Learned estimates of DFT results for materials that may not exist (not simulated directly).

Compound & Theory & ΔE$_{v}$ (BP relative to WSe$_{2}$) [eV] \\
\hline
BP (110) (F$\bar{4}$3m)/WSe$_{2}$ (0001) (P6$_{3}$/mmc) interface, lattice match 2 & ML-r2SCAN+rVV10 with HSE06 band edges & -0.75 \\